| formula | space group | functional | result |
|---|---|---|---|
| RuSrBa₃ | Pm-3m, cubic | ML-DFT-r2SCAN | elastic constant C12 11 GPa |
| CeSbO₄F | Pnma, orthorhombic | ML-DFT-r2SCAN | frequency of the highest polar LO mode 830 cm⁻¹ |
| InAg₂ScF₈ | P-1, triclinic | ML-r2SCAN and HSE06 | band center of the strongest IR absorption 449 cm⁻¹ |
| Co₃GaMn₈Ho₅Tb₁₅ | P-3m1, trigonal | ML-DFT-r2SCAN | theoretical density 8.36 g/cc |